Surrogate-model predictions

Crystal, Symmetry, System, Theory, Result
wurtzite zinc oxide, #186, Nb atom occupying a Zn lattice site paired with a Na atom occupying a Zn lattice site (Nb(Zn)–Na(Zn)), surrogate hybrid DFT (HSE06), E_bind for Fermi level in the middle of the gap (> 0 is attractive) 1.47 eV
sphalerite zinc telluride, -, Re atom occupying a Zn lattice site paired with an Al atom occupying a Zn lattice site (Re(Zn)–Al(Zn)), surrogate hybrid DFT (HSE06), E_bind for Fermi level at the valence band maximum (> 0 is attractive) -0.17 eV